Estimates for ideal, clean interfaces

formula & functional & remark & interfacial work of separation [J m-2] \\
\hline
Cmcm BaPd(010) on F-43m ErAuSn(110) & estimated r2SCAN+rVV10 & this method failed a lab check: work of separation & 1.51 \\